Surrogate-model predictions

At the estimated HSE06 level, a nearest-neighbor pair of a Cl_i interstitial and C at a Se site in bulk 2H-WSe2 (remark: shallow levels aren't counted) shows an energy of the +1/0 transition above the valence band top of 0.12 eV.
At the ML-predicted HSE06 level, Sn on C's site next to interstitial Mn in 4H-SiC (remark: shallow levels aren't counted) shows a ε(+1/0) referenced to the valence band edge of 2.36 eV.
At the ML-predicted HSE06 level, a La atom occupying an O site beside a Ca atom occupying a La site in hexagonal La2O3 (remark: shallow levels aren't counted) shows a E(+5/+4) − E_VBM of 0.45 eV.
At the ML-HSE06 level, a complex of one Hf atom in place of a host Mo atom and an extra Fe atom between lattice sites at nearest-neighbour separation in bulk 2H-MoS2 (remark: shallow levels aren't counted) shows a 0/-1 ionization level above the VBM of 1.09 eV.